Estimated by a model fitted to DFT

hafnium oxide (Pca21), In on the Hf site adjacent to Mg on the Hf site (InHf–MgHf) by ML-estimated HSE06 (remark: shallow levels aren't counted) -> transition level above valence band (0/-1) 1.02 eV